Estimated by a model fitted to DFT

RuAl(110)–HfSi(210) interface; estimated r2SCAN+rVV10 (remark: this method has passed no lab check, and failed one on pairs that react); ideal work of separation 3.85 J m-2
ZrC(100)/Co₂MnSn(100) interface; estimated r2SCAN+rVV10; ideal work of separation 3.47 J m-2
FeNi₃(111)/Cd(0001) interface; estimated r2SCAN+rVV10; ideal work of separation 2.4 J m-2
TaO₂(110)/Sr(10-10) interface; estimated r2SCAN+rVV10; ideal work of separation 1.88 J m-2
Bi(0001)–ZrO2-terminated BaZrO₃(001) interface; estimated r2SCAN+rVV10 (remark: this method failed a lab check: a work of adhesion's change between two substrates); ideal work of separation 0.45 J m-2
Y₂C(0001)/NbTe₂(20-1) interface; estimated r2SCAN+rVV10; ideal work of separation 2.6 J m-2
ScPt₃(110)/Pt(110) interface; estimated r2SCAN+rVV10; ideal work of separation 5.23 J m-2
Cmcm Pd3S(110) on Fd-3m Ge(110); estimated r2SCAN+rVV10 (remark: this method failed a lab check: work of separation); ideal work of separation 2.85 J m-2
Ag₃Sn(100)/Na(110) interface; estimated r2SCAN+rVV10; ideal work of separation 1.09 J m-2
Ag₂F(01-11)/WSe₂(0001) interface; estimated r2SCAN+rVV10 (remark: this method failed a lab check: work of separation); ideal work of separation 0.66 J m-2
NbGa₃(112)/ScB₂(11-20) interface; estimated r2SCAN+rVV10; ideal work of separation 3.41 J m-2
P63/mmc WS2(0001) on P21 HfZrO4(001) [ferroelectric hafnia (100)]; estimated r2SCAN+rVV10; ideal work of separation 0.35 J m-2